Machine-learning estimates, not calculations

film of hexagonal Cr$_{2}$AlC(0001) on orthorhombic Cu$_{2}$GeTe$_{3}$(010) / estimated r2SCAN+rVV10 / interfacial work of separation 2.6 J/m²
film of trigonal Ag$_{2}$F(01$\bar{1}$1) on hexagonal Ta$_{2}$AlC(0001) / estimated r2SCAN+rVV10 / interfacial work of separation 3.2 J/m²
film of tetragonal Pd$_{4}$Se(100) on hexagonal NiSb(10$\bar{1}$0) / estimated r2SCAN+rVV10 / interfacial work of separation 2.9 J/m²
film of monoclinic Cu$_{6}$Sn$_{5}$(100) on cubic LiAlSi(110) / estimated r2SCAN+rVV10 (remark: this method failed a lab check: work of separation) / interfacial work of separation 1.4 J/m²
Pm-3m NiAl(110) on P21/c Ca3WO6(010) / estimated r2SCAN+rVV10 (remark: this method failed a lab check: work of separation) / interfacial work of separation 1.4 J/m²
P4/mmm MnPt(001) on Pnnm CrB4(100) / estimated r2SCAN+rVV10 / interfacial work of separation 5.6 J/m²
film of tetragonal In(101) on monoclinic LaNbO$_{4}$(110) / estimated r2SCAN+rVV10 (remark: this method failed a lab check: work of separation) / interfacial work of separation 0.6 J/m²
film of hexagonal MnTe(10$\bar{1}$0) on cubic CaS(100) / estimated r2SCAN+rVV10 / interfacial work of separation 0.3 J/m²